Machine-learning estimates, not calculations

Q: What does surrogate r2SCAN give for Ta(i) carrying total charge +2 in SiC (P63mc) (4H)?
A: The migration barrier is 1.95 eV.

Q: What does ML-HSE06 give for Si migration by the interstitial mechanism in HfO2 (P21/c) (monoclinic, charge +2)?
A: The migration barrier is 2.75 eV.

Task: estimate the ML-estimated r2SCAN result for Mo interstitial in the +1 charge state in Al2O3 (θ-phase).
Answer: migration barrier 0.54 eV

Task: estimate the surrogate r2SCAN result for nitrogen migration by the interstitial mechanism in In2O3 (Ia-3) (bixbyite, charge +5).
Answer: diffusion barrier 1.56 eV